Within ML-r2SCAN+rVV10, AlGaICl₃ [C2/c, monoclinic] (temperature: 300) is found to have a Tr(κ_L)/3 of the isotopically pure material at room temperature (BTE, r2SCAN functional) of 0.42 W/m·K.
Sr₂CeTaO₆ [C2/m, monoclinic] (at 300 K) was studied in ML-r2SCAN+U, where its isotopically pure lattice thermal conductivity equals 2.44 W/m·K.
Li₂LaIrH₈ [P-3, trigonal] (at 300 K) was studied in ML-r²SCAN, where its isotopically pure lattice thermal conductivity equals 2.76 W/m·K.
Within ML-r²SCAN, La₂GaFeO₆ [P2₁/c, monoclinic] (temperature: 300) is found to have a Tr(κ_L)/3 of the isotopically pure material at room temperature (BTE, r2SCAN functional) of 4.4 W/m·K.
ScS₃ [P4₂/mnm, tetragonal] (at 300 K) was studied in ML-r2SCAN+rVV10, where its isotopically pure lattice thermal conductivity equals 5.1 W/m·K.
Hf₂TiSe₆ [C2/m, monoclinic] (at 300 K) was studied in ML-r2SCAN+rVV10, where its isotopically pure lattice thermal conductivity equals 3.6 W/m·K.
CsCd₄P₃ [I222, orthorhombic] (temperature: 300) was studied in ML-r2SCAN+rVV10, where its Tr(κ_L)/3 of the isotopically pure material at room temperature (BTE, r2SCAN functional) equals 0.99 W/m·K.
YAg₃P₂S₈ [C2/c, monoclinic] was studied in ML-r²SCAN, where its Tr(κ_L)/3 of the isotopically pure material at room temperature (BTE, r2SCAN functional) equals 0.53 W/m·K.